Estimates from a network trained on simulations for materials that may not exist (not first-principles results)

* Sc6UO12 (space group R-3), (10-11) surface, from the bulk band edges: ML-hybrid DFT (HSE06) ionization potential 7.76 eV
* Pt2Ag5 (space group C2/m), Ag and Pt on each other's sites, charge: 0: ML-DFT (r2SCAN) site-exchange energy for two neighboring atoms -0.08 eV
* Cs10Na6Ag3Sn2P9 (space group Cmcm), neutral Ag vacancy, Ag-rich: ML-DFT (r2SCAN) E$_{form}$ 1.51 eV
* Ga$_2$Rh$_3$Ge (space group Cmmm): ML-DFT (r2SCAN) unscreened plasma frequency 5.18 eV
* La$_5$Zn$_4$Al (space group P4/mmm), (110) surface: ML-DFT (r2SCAN) surface energy σ 0.90 J m-2
* Ca$_4$SiP$_4$ (space group P-43n): ML-hybrid DFT (HSE06) predicted E$_g$ 1.87 eV
* Fm-3m PbSe(110) on Cc Cu2GeS3(010): ML-r2SCAN+rVV10 with HSE06 band edges VBO (PbSe relative to Cu$_2$GeS$_3$) 0.14 eV
* Si$_7$H$_{10}$FNO$_4$S (space group P-1): ML-r2SCAN+rVV10 predicted E$_g$ 4.15 eV
* CsRb$_2$TaTe$_4$ (space group Pnma), Fe-for-Ta substitution: ML-r2SCAN with HSE06 band edges (remark: further charges may be stable) (+1/0) charge transition level above the VBM 0.29 eV
* amorphous As70Mg30 oxide: an ML model of a learned potential specific mass 3.50 g/cm3
* Y$_4$BiTe$_3$ (space group R-3m): ML-DFT (r2SCAN) ħω_p (r²SCAN) 4.21 eV
* amorphous C$_{34}$H$_{25}$Si$_{33}$Cu$_8$ (2.539 g/cm3): ML-DFT (r2SCAN) (remark: a learned potential made the glass) static relative permittivity 9.9